compound; symmetry; system; method; ionization potential [eV]
Li4MnBr6; R-3c; (11-20) surface; ML-r2SCAN+U+rVV10; 6.60